Surrogate-model predictions

A pair made of C replacing Hf and a Li interstitial defect (C(Hf)–Li(i)) in monoclinic hafnium(IV) oxide was studied in ML-HSE06 (remark: shallow levels aren't counted), where its (5-/3-) level relative to the valence band maximum equals 5.5 eV.